Machine-learning estimates for known or invented materials:

Y$_{4}$N$_{2}$Se$_{2}$S (space group C2/m) | ML-r2SCAN meta-GGA | hole mass: 0.69 m_e
GaSeI$_{7}$ (space group Pc) | ML-r2SCAN+rVV10 | hole mass: 2.69 m_e
AgCuFe2O4 (space group P-6m2) | ML-r2SCAN meta-GGA | hole mass: 4.5 m_e
CsAgI$_{2}$ (space group Cmcm) | ML-r2SCAN+rVV10 | hole mass: 1.19 m_e
C12H10Cl2HgN4 (space group P-1) | ML-r2SCAN+rVV10 | hole mass: 5.1 m_e
Cr$_{3}$GaFe$_{2}$O$_{9}$ (space group P1) | ML-r2SCAN+U | hole mass: 8.9 m_e
La$_{2}$Eu$_{2}$SiGeO$_{8}$ (space group Pban) | ML-r2SCAN+U | hole mass: 24.1 m_e
MgMnSe$_{2}$ (space group R$\bar{3}$m) | ML-r2SCAN meta-GGA | hole mass: 0.78 m_e
RaSr$_{2}$WO$_{6}$ (space group P2$_{1}$/c) | ML-r2SCAN meta-GGA | hole mass: 5.3 m_e
Na$_{2}$TlNpCl$_{6}$ (space group R3) | ML-r2SCAN+rVV10 | hole mass: 41 m_e
KNaBaH$_{4}$ (space group Cmcm) | ML-r2SCAN meta-GGA | hole mass: 1.31 m_e
C$_{13}$H$_{17}$N$_{7}$O (space group P$\bar{1}$) | ML-r2SCAN meta-GGA | hole mass: 10.0 m_e
Ga2CS (space group P-4m2) | ML-r2SCAN meta-GGA | hole mass: 0.52 m_e
CaSrMgWO6 (space group F-43m) | ML-r2SCAN meta-GGA | hole mass: 2.01 m_e
HgB2H8S10N14 (space group P21/m) | ML-r2SCAN+rVV10 | hole mass: 6.8 m_e
Cs2VTe4 (space group C2/m) | ML-r2SCAN+rVV10 | hole mass: 1.10 m_e
Tm2O2Te (space group P63/mmc) | ML-r2SCAN meta-GGA | hole mass: 0.55 m_e
CsPa$_{3}$O$_{2}$N$_{4}$ (space group P4/mmm) | ML-r2SCAN meta-GGA | hole mass: 0.95 m_e
Lu$_{2}$ZnS$_{4}$ (space group Fd$\bar{3}$m) | ML-r2SCAN meta-GGA | hole mass: 0.86 m_e
FeH$_{5}$C$_{6}$OCl$_{2}$ (space group P$\bar{1}$) | ML-r2SCAN+rVV10 | hole mass: 21.3 m_e
Ba$_{2}$MnO$_{4}$ (space group P2$_{1}$/c) | ML-r2SCAN+U | hole mass: 14.9 m_e
FrLiI$_{2}$ (space group P4/nmm) | ML-r2SCAN+rVV10 | hole mass: 1.69 m_e
C$_{13}$H$_{11}$N (space group Pc) | ML-HSE06 with spin-orbit coupling where it matters, averaged at 300 K, over all directions | mean hole mass in HSE06: 5.6 mₑ
(NH$_{4}$)$_{2}$AgCrF$_{6}$ (space group Fm$\bar{3}$m) | ML-r2SCAN+U | hole mass: 5.9 m_e